## La2Pt2O7 (Fd-3m)
ML-HSE06 results
ε∞: 5.9

## CdZnTe2 (P-4m2), O on Te's site
an ML model of the study of a defect (r²SCAN, against HSE06's band edges, with one trapped carrier's self-interaction removed) results
remark: further charges may be stable
defect formation energy E_f (EF at midgap, most favorable chemical potentials): 1.4 eV

## CsRb2Al3Po6 (P-1)
ML-r²SCAN+rVV10 results
effective mass of electrons: 0.3 m₀

## Pt with Sr in solid solution (800 K)
ML-r2SCAN results
Gibbs energy of GB segregation: -1.5 eV